Estimated by a model fitted to DFT

surrogate HSE predicts that B on Ga's site next to interstitial Fe in wurtzite GaN [P63mc] has a binding energy of the complex for (B_{Ga}-Feᵢ)⁺ formed from B_{Ga}⁰ + Feᵢ⁺ (> 0 is attractive) of 0.83 eV.

ML-HSE predicts that F replacing O complexed with As replacing O (FO–AsO) in sinoite (disilicon dinitride oxide) has a binding energy of the complex for (As_{O}-F_{O})²⁺ formed from As_{O}⁺ + F_{O}⁺ (> 0 is attractive) of -0.22 eV.